Crystal, Theory, Interface energy E_int [J/m^2]
Ru2B3 on top of GaSb(110), ML-DFT-r2SCAN, 1.02
Ru2Si on top of GaAs(110), ML-DFT-r2SCAN, 1.00
TaPt3 on top of 6H-SiC(0001), ML-DFT-r2SCAN, 1.34
ScCo on top of GaSb(001), ML-DFT-r2SCAN, 0.21
"Hf5Si3 on Si(110), with segregated Ag", ML-DFT-r2SCAN, 0.99
C49-TiSi2 on top of diamond(111), ML-DFT-r2SCAN, 2.83
VN on GaSb(110), ML-DFT-r2SCAN, 0.95
NbPd3 on top of ZnO(10-10), ML-DFT-r2SCAN, 0.91